Learned estimates of DFT results for real and hypothetical materials

[ML-r2SCAN] LiCaBr5 (space group #62): E_form = -1.4 eV atom⁻¹
[ML-r2SCAN+rVV10 with HSE06 band edges] AlSb(110) on top of polar orthorhombic ZrO2(100): Ev(AlSb) - Ev(ZrO2) = 4.0 eV